ML estimates for known or invented materials

- NiCuAs (space group P4/nmm), As_Ni + Ni_As antisite pair, charge: 0: ML-r2SCAN+rVV10 energy required to interchange two atoms on nearby lattice sites 2.49 eV
- Sr6GaCr8 (space group Fm-3m), Sr_Ga + Ga_Sr antisite pair, charge: 0: ML-DFT (r2SCAN) energy required to interchange two atoms on nearby lattice sites 1.88 eV